According to ML-r2SCAN+rVV10, the (10-2) surface of Ag2SBr6 in P21/c has a VBM depth below vacuum of 6.44 eV.
At the ML-r2SCAN+rVV10 level, Ag2CdGeTe2S2(100) in C2 shows a VBM depth below vacuum of 5.11 eV.
At the ML-r2SCAN level, Ca3MoN4(110) in P2/c shows a VBM depth below vacuum of 2.87 eV.
According to ML-r2SCAN, Rb2ZrSe3(11-1) in C2/m has a VBM depth below vacuum of 4.25 eV.
According to ML-r2SCAN, the (01-12) surface of Na2TaNbO6 in R3 has a VBM depth below vacuum of 6.11 eV.
According to ML-r2SCAN, the (3-2-12) surface of NaSr6O6F in R-3 has a VBM depth below vacuum of 3.71 eV.
At the ML-r2SCAN level, the (010) surface of SrMg2MoN4 in Pmn21 shows a VBM depth below vacuum of 4.17 eV.
According to ML-r2SCAN, the (112) surface of YSc2Ge6SbS12 in C2/m has a VBM depth below vacuum of 5.15 eV.
According to ML-r2SCAN+rVV10, BaCuGaS3(010) in Pmn21 has a VBM depth below vacuum of 3.84 eV.
At the ML-r2SCAN+rVV10 level, Zn8Sn3Sb4P14(113) in F222 shows a VBM depth below vacuum of 5.07 eV.
At the ML-r2SCAN+rVV10 level, enargite-type copper selenophosphate(120) shows a VBM depth below vacuum of 4.92 eV.
At the ML-r2SCAN level, MgAl4Zn3Ga4O16(112) in P-1 shows a VBM depth below vacuum of 6.61 eV.